Surrogate-model predictions for materials that may not exist (not first-principles results)

ML-r2SCAN+rVV10 with HSE06 band edges run on cubic Pd₁₃Te₃(110)/hexagonal InN(101̄0) interface (remark: this method failed a lab check) finished: electron Schottky barrier = -0.5 eV
ML-r2SCAN+rVV10 with HSE06 band edges run on Fm-3m ThSe(100) on Fd-3m ZnCr2O4(100) (remark: this method failed a lab check) finished: electron Schottky barrier = 1.8 eV
ML-r2SCAN+rVV10 with HSE06 band edges run on Ccce AuSn4(001) on P63mc ZnO(0001)A (remark: this method failed a lab check) finished: electron Schottky barrier = 0.0 eV
ML-r2SCAN+rVV10 with HSE06 band edges run on monoclinic Ta₂Te₃(201̄)/orthorhombic Cu₃PSe₄(010) interface (remark: this method failed a lab check) finished: electron Schottky barrier = 0.6 eV
ML-r2SCAN+rVV10 with HSE06 band edges run on P63/mmc C(0001) on Pnma SrCaSi(001) (remark: this method failed a lab check) finished: electron Schottky barrier = 0.7 eV
ML-r2SCAN+rVV10 with HSE06 band edges run on Pm-3m MgAg(110) on Fm-3m CdF2(110), fit 3 (remark: this method failed a lab check) finished: electron Schottky barrier = 0.0 eV
ML-r2SCAN+rVV10 with HSE06 band edges run on Fd-3m SrPd2(111) on Pa-3 MgSe2(100) (remark: this method failed a lab check) finished: electron Schottky barrier = 1.1 eV
ML-r2SCAN+rVV10 with HSE06 band edges run on C2/m Ni3Sn4(100) on I-42m Zr3GeO8(101) (remark: this method failed a lab check) finished: electron Schottky barrier = 2.0 eV
ML-r2SCAN+rVV10 with HSE06 band edges run on orthorhombic Cu₃Al(100)/monoclinic As₂Te₃(100) interface (remark: this method failed a lab check) finished: electron Schottky barrier = 0.2 eV
ML-r2SCAN+rVV10 with HSE06 band edges run on hexagonal Lu(101̄1)/monoclinic MgV₂O₆(001) interface, fit 2 (remark: this method failed a lab check) finished: electron Schottky barrier = 0.5 eV
ML-r2SCAN+rVV10 with HSE06 band edges run on hexagonal Ti₂AlC(0001)/cubic BN(111)B interface, fit 3 (remark: this method failed a lab check) finished: electron Schottky barrier = 2.7 eV
ML-r2SCAN+rVV10 with HSE06 band edges run on hexagonal Ti(101̄0)/orthorhombic LaRhO₃(110) interface (remark: this method failed a lab check) finished: electron Schottky barrier = 0.6 eV
ML-r2SCAN+rVV10 with HSE06 band edges run on cubic NdCd(100)/cubic Cu₃TaSe₄(100) interface (remark: this method failed a lab check; 4f levels left out) finished: electron Schottky barrier = 0.8 eV
ML-r2SCAN+rVV10 with HSE06 band edges run on TiSi₂(001) (Cmcm)/orthorhombic TaVO₅(100) interface (remark: this method failed a lab check) finished: electron Schottky barrier = 0.0 eV
ML-r2SCAN+rVV10 with HSE06 band edges run on Pm-3m LaPd3(110) on Pnma Ba3GeO(010) (remark: this method failed a lab check) finished: electron Schottky barrier = 0.6 eV
ML-r2SCAN+rVV10 with HSE06 band edges run on hexagonal Ti(101̄1)/hexagonal MoSe₂(0001) interface (remark: this method failed a lab check) finished: electron Schottky barrier = 0.7 eV
ML-r2SCAN+rVV10 with HSE06 band edges run on cubic NbIr₃(100)/tetragonal AlGaAs₂(100) [zincblende (110)] interface (remark: this method failed a lab check) finished: electron Schottky barrier = 0.8 eV
ML-r2SCAN+rVV10 with HSE06 band edges run on P-62m TaN(10-10) on Pm-3m TlBr(100) (remark: this method failed a lab check) finished: electron Schottky barrier = -0.1 eV
ML-r2SCAN+rVV10 with HSE06 band edges run on rhombohedral PdCoO₂(0001)/cubic AlAs(100) interface (remark: this method failed a lab check) finished: electron Schottky barrier = 1.1 eV
ML-r2SCAN+rVV10 with HSE06 band edges run on P6/mmm ThNi2(10-11) on P-3m1 CaMg2Bi2(0001) (remark: this method failed a lab check) finished: electron Schottky barrier = 0.5 eV
ML-r2SCAN+rVV10 with HSE06 band edges run on hexagonal Dy(0001)/monoclinic PbTi₃O₇(001) interface (remark: this method failed a lab check; 4f levels left out) finished: electron Schottky barrier = 0.4 eV
ML-r2SCAN+rVV10 with HSE06 band edges run on P4/nmm ZrSiSe(001) on Amm2 KNbO3(100), fit 2 (remark: this method failed a lab check) finished: electron Schottky barrier = 1.6 eV
ML-r2SCAN+rVV10 with HSE06 band edges run on P6/mmm LaZn5(0001) on R-3m Ge4As2Te7(0001) (remark: this method failed a lab check) finished: electron Schottky barrier = 0.1 eV
ML-r2SCAN+rVV10 with HSE06 band edges run on cubic Fe(110)/tetragonal SnO₂(110) interface (remark: this method failed a lab check) finished: electron Schottky barrier = -0.3 eV
ML-r2SCAN+rVV10 with HSE06 band edges run on trigonal Ti₃O(0001)/tetragonal BaHfN₂(001) interface, fit 2 (remark: this method failed a lab check) finished: electron Schottky barrier = 0.2 eV
ML-r2SCAN+rVV10 with HSE06 band edges run on cubic Bi₂Ru₂O₇(111)/orthorhombic Te₂SO₇(010) interface (remark: this method failed a lab check) finished: electron Schottky barrier = 0.6 eV
ML-r2SCAN+rVV10 with HSE06 band edges run on cubic ThGe(100)/cubic ZnGa₂O₄(110) interface, fit 2 (remark: this method failed a lab check) finished: electron Schottky barrier = 0.5 eV
ML-r2SCAN+rVV10 with HSE06 band edges run on cubic Au(111)/tetragonal InGaP₂(112) [zincblende (110)] interface (remark: this method failed a lab check) finished: electron Schottky barrier = 1.0 eV
ML-r2SCAN+rVV10 with HSE06 band edges run on Fm-3m Pd(100) on F-43m InP(110), fit 2 (remark: this method failed a lab check) finished: electron Schottky barrier = 0.4 eV
ML-r2SCAN+rVV10 with HSE06 band edges run on cubic V(100)/orthorhombic Ag₂BaSnS₄(100) interface (remark: this method failed a lab check) finished: electron Schottky barrier = 0.9 eV
ML-r2SCAN+rVV10 with HSE06 band edges run on cubic Na(110)/tetragonal CuGaS₂(110) interface (remark: this method failed a lab check) finished: electron Schottky barrier = 0.8 eV
ML-r2SCAN+rVV10 with HSE06 band edges run on P-6m2 TaN(10-10) on P3121 Se(10-10) (remark: this method failed a lab check) finished: electron Schottky barrier = 1.1 eV